Estimates for ideal, clean interfaces

Compound & Functional & Remark & Interface separation energy [J/m^2] \\
\hline
Fm-3m La(110) on P63mc AlN(11-20) & ML-predicted r2SCAN+rVV10 & this method failed a lab check: work of separation & 1.97 \\
SnWO$_4$(010) with a PrPt$_2$(111) overlayer & ML-predicted r2SCAN+rVV10 & this method failed a lab check: work of separation & 2.64 \\